Output of a DFT surrogate for possibly hypothetical materials

Q: What does ML-DFT-r2SCAN give for MgPdRhSb (space group F-43m)?
A: The reflectance at the local minimum of the reflection spectrum is 31 %.

Q: What does ML-r²SCAN+rVV10 give for Ni5SnSe2 (space group No. 139)?
A: The reflectance at the local minimum of the reflection spectrum is 43 %.

Q: What does ML-DFT-r2SCAN give for La5Ru2Te (space group No. 140)?
A: The reflectance at the local minimum of the reflection spectrum is 49 %.

Task: estimate the ML-DFT-r2SCAN result for Ca4Ta3O10 (space group No. 139).
Answer: reflectance at the local minimum of the reflection spectrum 1 %